Values estimated by a neural network for materials that may not exist (not simulated directly)

When hexagonal MgZnS2 (P6_3/mmc) is calculated with ML-r²SCAN+rVV10, the hole mass is 1.16 m_e.
We ran ML-r²SCAN+rVV10 on tetragonal Ag2BrCl (I-42d) and found that its hole mass is 1.74 m_e.
When Ag3NbS4 (Pmn21) is calculated with ML-r2SCAN, the hole mass is 1.24 m_e.
When tetragonal CrHfTaO6 (P4_2nm) is calculated with ML-r²SCAN+U, the hole mass is 7.8 m_e.
We ran ML-r2SCAN on trigonal Ra3Gd2WO9 (P-3m1) and found that its hole mass is 2.23 m_e.
We ran ML-r²SCAN+rVV10 on Ba8P5I (C2) and found that its hole mass is 1.20 m_e.
When hexagonal Pb5(AsO4)3F (P6_3/m) is calculated with ML-r2SCAN, the hole mass is 2.34 m_e.
When Rb2RuO4 (P1) is calculated with ML-r2SCAN, the hole mass is 27.5 m_e.
When monoclinic CrTiCl6 (C2/c) is calculated with ML-r²SCAN+U+rVV10, the hole mass is 10.2 m_e.
We ran ML-r2SCAN on Na3NpO4 (Fmmm) and found that its hole mass is 15.3 m_e.
We ran ML-r²SCAN+rVV10 on rhombohedral Ta2W2O11 (R-3m) and found that its hole mass is 4.0 m_e.
We ran ML-r²SCAN+rVV10 on monoclinic Lu(OH)2F (P2_1/m) and found that its hole mass is 2.06 m_e.
We ran ML-r2SCAN on tetragonal SrThSb2O8 (I-4m2) and found that its hole mass is 3.6 m_e.
We ran ML-r2SCAN on orthorhombic Sr2PtF6 (Cmce) and found that its hole mass is 15.1 m_e.
We ran ML-r2SCAN on RbCsReH9 (Fmmm) and found that its hole mass is 5.3 m_e.
We ran ML-r²SCAN+rVV10 on Rh(NH3)3I3 (P21/m) and found that its hole mass is 2.33 m_e.
We ran ML-r²SCAN+rVV10 on hexagonal LaBe3As3 (P6_3/m) and found that its hole mass is 0.35 m_e.
When orthorhombic CaNb2N4 (Pnma) is calculated with ML-r2SCAN, the hole mass is 0.87 m_e.
We ran ML-r²SCAN+rVV10 on orthorhombic AgScF5 (Immm) and found that its hole mass is 2.65 m_e.
When tetragonal SrPuO2N (P4/mmm) is calculated with ML-r2SCAN, the hole mass is 1.27 m_e.
When cubic TiIrSb (F-43m) is calculated with ML-r2SCAN, the hole mass is 0.88 m_e.
When orthorhombic Si2S3 (C222_1) is calculated with ML-r²SCAN+rVV10, the hole mass is 1.47 m_e.
We ran ML-r2SCAN on tetragonal KPb (I4_1/acd) and found that its hole mass is 0.42 m_e.
When triclinic C5H7N5O6 (P-1) is calculated with ML-r²SCAN+rVV10, the hole mass is 7.1 m_e.
When monoclinic Si15H10N2O2S (Cc) is calculated with ML-r²SCAN+rVV10, the hole mass is 2.16 m_e.
When orthorhombic ScAlGeO5 (Pbam) is calculated with ML-r2SCAN, the hole mass is 3.14 m_e.
We ran ML-r²SCAN+rVV10 on triclinic BaAu2GeAgS3 (P1) and found that its hole mass is 0.51 m_e.
When trigonal CdAgAlF6 (P-31c) is calculated with ML-r2SCAN, the hole mass is 7.9 m_e.
When tetragonal MgSi4C3N2 (I-4m2) is calculated with ML-r²SCAN+rVV10, the hole mass is 0.95 m_e.
We ran ML-r2SCAN on tetragonal CaAgAsO4 (I-4) and found that its hole mass is 5.4 m_e.
We ran ML-r2SCAN on trigonal KAlCr2O8 (P-3m1) and found that its hole mass is 2.33 m_e.
We ran ML-r2SCAN on monoclinic Cs2NpB2O7 (C2/c) and found that its hole mass is 31.7 m_e.